Estimated by a model fitted to DFT

{"compound": "wurtzite AlN", "system": "Ge on Al's site next to interstitial Ni", "method": "surrogate HSE06", "remark": "shallow levels aren't counted", "ε(+2/+1) − E_V [eV]": 1.79}
{"compound": "Y2O3", "system": "interstitial P, q = +5, bixbyite", "method": "ML-r2SCAN", "energy barrier for diffusion (excluding formation) [eV]": 2.74}
{"compound": "monoclinic ZrO2", "space_group": "P21/c", "system": "N_O substitutional defect adjacent to Sb on the Zr sublattice", "method": "estimated HSE06", "binding energy for all-neutral constituents [eV]": 3.09}
{"compound": "zincite (ZnO)", "system": "C on O's site next to Mo on Zn's site", "method": "surrogate HSE06", "binding energy evaluated at the valence band's top [eV]": -1.52}
{"compound": "polar orthorhombic HfO2", "space_group": "Pca21", "system": "extra F atom between lattice sites in the first coordination shell of the Sc-on-Hf substitution", "method": "ML-HSE06", "remark": "shallow levels aren't counted", "transition level above valence band (+1/0) [eV]": 0.57}
{"compound": "BN", "space_group": "F-43m", "system": "Cl hopping via vacancies, zinc-blende, on N's site, paired with a vacancy of N, charge +3", "method": "ML-estimated r2SCAN", "migration energy [eV]": 7.12}
{"compound": "C", "space_group": "Fd-3m", "system": "As_C-Te_C complex", "method": "ML-HSE06", "remark": "shallow levels aren't counted", "+3/+1 level relative to the VBM [eV]": 1.46}
{"compound": "crystalline InGaZnO4, with Ga and Zn ordered in rows", "system": "As_O-Cr_i complex", "method": "ML-HSE06", "binding energy (positive if they attract) (between neutral defects) [eV]": 1.67}
{"compound": "2H-WSe2", "system": "nearest-neighbour pair of Ag occupying one W site and C occupying one Se site", "method": "ML-estimated HSE06", "binding energy for E_F pinned at the conduction band's bottom [eV]": -0.62}
{"compound": "HfZrO4", "space_group": "Pc", "system": "Co_i interstitial beside a bromine atom occupying an oxygen site, an ordered alloy", "method": "estimated HSE06", "remark": "shallow levels aren't counted", "transition level above valence band (+5/+4) [eV]": 0.58}
{"compound": "2H-MoS2", "system": "Si_Mo-V_Mo pair", "method": "surrogate HSE06", "neutral binding energy [eV]": 1.18}
{"compound": "GaP", "space_group": "F-43m", "system": "Se substituting P and migrating via a P vacancy, q = +2, zinc-blende", "method": "surrogate r2SCAN", "activation energy for migration [eV]": 2.74}
{"compound": "wurtzite GaN", "space_group": "P63mc", "system": "interstitial Li next to interstitial N", "method": "ML-HSE06", "remark": "shallow levels aren't counted", "(+2/+1) level measured from the valence band maximum [eV]": 1.11}
{"compound": "zinc-blende CdTe", "system": "nearest-neighbour pair of the H_i defect and substitutional F on the Te site", "method": "ML-estimated HSE06", "binding energy with pair and constituents neutral [eV]": 1.78}
{"compound": "bixbyite In2O3", "space_group": "Ia-3", "system": "C in place of one O atom next to S at an O site", "method": "ML-HSE06", "remark": "shallow levels aren't counted", "E(+8/+6) − E_VBM [eV]": 0.38}
{"compound": "silicon", "system": "extra, interstitial Li atom paired with interstitial Mn", "method": "surrogate HSE06", "remark": "shallow levels aren't counted", "transition level above valence band (+1/0) [eV]": 0.95}
{"compound": "β-Si3N4", "system": "lithium atom at an interstitial site beside gallium at a silicon site", "method": "ML-HSE06", "remark": "shallow levels aren't counted", "transition level above valence band (0/-2) [eV]": 5.2}
{"compound": "antiferrodistortive SrTiO3", "system": "Be on Ti's site next to Mg on Ti's site", "method": "surrogate HSE06", "binding energy at E_F = the conduction band's bottom [eV]": -0.19}
{"compound": "corundum (Al2O3)", "system": "Cl on O's site next to interstitial Cr", "method": "ML-predicted HSE06", "binding energy associated with Cl_O(+1) + Cr_i(+2) → Cl_O–Cr_i(+3) [eV]": -0.66}
{"compound": "alpha-quartz SiO2", "space_group": "P3221", "system": "complex of an Al atom occupying a Si site and a H interstitial", "method": "ML-estimated HSE06", "binding energy for Al_Si(-1) + H_i(+1) → Al_Si–H_i(0) [eV]": 1.68}
{"compound": "MgO", "space_group": "Fm-3m", "system": "nearest-neighbor pair of Se replacing an O atom and an In atom occupying a Mg site", "method": "surrogate HSE06", "remark": "shallow levels aren't counted", "transition level above valence band (0/-1) [eV]": 6.31}
{"compound": "4H-SiC", "space_group": "P63mc", "system": "Sr_Si-V_Si pair", "method": "ML-HSE06", "remark": "shallow levels aren't counted", "-2/-3 ionization level above the VBM [eV]": 2.74}
{"compound": "zinc-blende GaAs", "space_group": "F-43m", "system": "substitutional Ag on the Ga sublattice paired with interstitial Cr", "method": "ML-HSE06", "binding energy (positive if they attract) (Ag_Ga(-2) + Cr_i(+1) → Ag_Ga–Cr_i(-1)) [eV]": 0.92}
{"compound": "hafnon, HfSiO4", "system": "B_Si-Sr_Hf complex", "method": "estimated HSE06", "binding energy when E_F lies at the valence band's top [eV]": 0.79}